# Machine-learning estimates for possibly hypothetical materials

Crystal; Space group; Case; Theory; Remark; Result
Ba₂AlSi₂Ge₆Te₁₂; P3̄m1; -; ML-r2SCAN+rVV10; -; plasma frequency 1.50 eV
a-Si₀.₉B₀.₁O₁.₀₅₈N₀.₅₉₅; -; -; ML-r2SCAN meta-GGA; a learned potential made the glass; static dielectric constant 5.16
Sc₂WO₆; P3₁21; -; ML-r2SCAN meta-GGA; without LO-TO splitting; top optical phonon 861 cm⁻¹
Rh₂FeIn; I4/mmm; vacancy-mediated Rh self-diffusion, path: the easiest; ML-r2SCAN on a learned potential's paths; -; migration barrier 2.17 eV
bilayer Ta₂PtS₆; -; -; ML-r2SCAN+rVV10; this method failed a lab check; work of separation 0.342 J/m²
La(111) deposited on LaPO₄(010); -; -; ML-r2SCAN+rVV10; this method failed a lab check; work of separation 0.96 J/m²
Ca2ZnTe3; Cc; Ba on Ca's site, in the growth that favours it most; ML-r2SCAN+rVV10 with HSE06 band edges; further charges may be stable; formation energy with Fermi level in mid gap 0.41 eV
KBr(100)/Ba₂ZrS₄(001) heterojunction; -; -; ML-r2SCAN+rVV10 with HSE06 band edges; -; valence offset (film less substrate) -1.89 eV
Ti₁₉C₁₆As₄; R3̄m; -; ML-r2SCAN meta-GGA; -; estimated band gap 0.00 eV
Sr₂Ni₄SbY₃; P4̄m2; -; ML-HSE06 hybrid DFT; -; estimated band gap 0.00 eV
InₓAl₁₋ₓAs (x = 0.875)/GaAs on GaSb(001); -; -; ML-HSE06 with spin–orbit coupling; this method failed a lab check; hole barrier from the first layer into the second -0.36 eV
ZnW₂O₅; P1; Zn–W antisite pair, charge: 0; ML-r2SCAN meta-GGA; -; energy to exchange two nearby atoms 2.10 eV